At the ML-r2SCAN level, Cs2AgSc2TiSi7O19(OH) [P-1] shows a hole mass of 19.7 m_e.
According to ML-r2SCAN, CdCr4Se8 [F-43m] has a plasma frequency of 1.53 eV.